Formula, Functional, Remark, Valence offset (film less substrate) [eV]
SrS(100) on a PbSe(110) substrate, ML-r²SCAN+rVV10 with HSE06 band edges, -, -1.34
Ar(100) on a tetragonal PbTiO3(100) substrate, ML-r²SCAN+rVV10 with HSE06 band edges, -, -5.15
Mg2Si(110) on a GeSb2Te4(0001) substrate, ML-r²SCAN+rVV10 with HSE06 band edges, -, 0.24
Ta2O5(100) on a B6P(10-11) substrate, ML-r²SCAN+rVV10 with HSE06 band edges, -, -2.27
"TiP2S6(110) on a SrTiO3(100) substrate, coincidence cell 2", ML-r²SCAN+rVV10 with HSE06 band edges, -, 0.25
"YNiBi(100) on an AgLaOS(001) substrate, coincidence cell 3", ML-r²SCAN+rVV10 with HSE06 band edges, -, 1.76
Fm-3m MgO(100) on P21/c Ba2TiO4(001), ML-r²SCAN+rVV10 with HSE06 band edges, -, 0.08
La3TaO7(110) on a SrZn2As2(10-11) substrate, ML-r²SCAN+rVV10 with HSE06 band edges, -, -3.04
CaZn2P2(0001) on a CoAl2O4(110) substrate, ML-r²SCAN+rVV10 with HSE06 band edges, -, 2.16
cubic BN(100) on a Cs2O(0001) substrate, ML-r²SCAN+rVV10 with HSE06 band edges, -, -3.36
ZnSe(100) on an Ag3PS4(100) substrate, ML-r²SCAN+rVV10 with HSE06 band edges, -, 0.53
F-43m GaP(110) on P-3m1 Ho2O2Se(01-11), ML-r²SCAN+rVV10 with HSE06 band edges, 4f levels left out, 0.47
Fm-3m CrN(100) on P42/nmc HfO2(100), ML-r²SCAN+rVV10 with HSE06 band edges, -, 2.61
BaF2(111) on a cubic ZnS(100) substrate, ML-r²SCAN+rVV10 with HSE06 band edges, -, -4.06
LaAsTe(001) on a CuGaS2(110) substrate, ML-r²SCAN+rVV10 with HSE06 band edges, -, 0.90
Gd2O3(110) on a Ba2ZrS4(001) substrate, ML-r²SCAN+rVV10 with HSE06 band edges, 4f levels left out, -1.39
"CdTe(111)B on a ScAuSn(110) substrate, coincidence cell 3", ML-r²SCAN+rVV10 with HSE06 band edges, -, -1.21
LiCl(100) on a NaCl(110) substrate, ML-r²SCAN+rVV10 with HSE06 band edges, -, 0.03
F-43m GaP(110) on C2/c Bi2Ti4O11(100), ML-r²SCAN+rVV10 with HSE06 band edges, -, 2.14
TeO2(110) on a trigonal SiO2(01-11) substrate, ML-r²SCAN+rVV10 with HSE06 band edges, -, 1.96
Li3N(10-10) on an YI3(0001) substrate, ML-r²SCAN+rVV10 with HSE06 band edges, -, 2.50
BaO(100) on an YCrO3(100) substrate, ML-r²SCAN+rVV10 with HSE06 band edges, -, 0.53
InGaN2(100) [wurtzite (11-20)] on a NaCl(100) substrate, ML-r²SCAN+rVV10 with HSE06 band edges, -, 3.01
In6S7(001) on a Bi2Te2Se(0001) substrate, ML-r²SCAN+rVV10 with HSE06 band edges, -, 0.15
Sc2S3(001) on a Cu2CdSnTe4(101) substrate, ML-r²SCAN+rVV10 with HSE06 band edges, -, -1.04
LaNbO4(22-1) on a CaHCl(001) substrate, ML-r²SCAN+rVV10 with HSE06 band edges, -, -0.94
Mg2Si(110) on a TaON(11-1) substrate, ML-r²SCAN+rVV10 with HSE06 band edges, -, 2.59
PbBrF(001) on a Ca2AsI(10-14) substrate, ML-r²SCAN+rVV10 with HSE06 band edges, -, -2.62
SrTe(100) on a PbS(111) substrate, ML-r²SCAN+rVV10 with HSE06 band edges, -, -0.57
NdPdBi(110) on a Cu2O(110) substrate, ML-r²SCAN+rVV10 with HSE06 band edges, 4f levels left out, 1.54
hexagonal Si3N4(0001) on a Rb2S(111) substrate, ML-r²SCAN+rVV10 with HSE06 band edges, -, 0.79
"Sc4C3(110) on a GeS(100) substrate, coincidence cell 2", ML-r²SCAN+rVV10 with HSE06 band edges, -, 0.95